Estimates, from a fitted model

For each compound: ML-estimated electron work function [eV]; ML-estimated bulk modulus [GPa]; ML-estimated room-temperature thermal conductivity [W/(cm K)]
praseodymium phosphide (PrP6): 3.94 52 0.0333
cubic praseodymium barium boride (Pr0.8Ba0.2B6) [Pm-3m, #221]: 2.49 170 0.63
scandium beryllium phosphide (Sc2Be12P7): 4.62 110 0.142
TlBi0.23Sb0.77Te2: 4.77 35 0.0078
intermetallic Ca0.3Gd0.7: 2.86 26 0.070
F: 6.54 4.0 0.0233
CaMgTeF: 3.67 50 0.0235
La0.1Sr0.9B6: 2.94 160 0.195
NiBa: 2.29 29 0.0331
Te2SAs2: 5.09 38 0.0103
Cs2SeI6: 5.05 12 0.00416
potassium sodium boride (K0.3Na0.7B5.67): 3.26 130 0.315
zirconium germanide (Zr5Ge4): 4.01 130 0.102
intermetallic NiMo15W12: 4.59 290 0.51
Rb2SeI6: 5.13 14 0.00458
Ge2Pd: 4.56 120 0.246
Ca17Si12: 2.92 49 0.0211
As0.8N0.2: 4.78 37 0.0498
cubic niobium selenide (Nb9Se8) [Fm-3m, #225]: 4.23 120 0.086
LiB6: 4.06 160 0.481
CrGeS4: 5.15 31 0.0374
dysprosium rhenium selenide (Dy3ReSe7): 4.94 68 0.0110
sodium boride (NaB6): 3.63 130 0.354
Nb2GeS4: 4.69 78 0.0496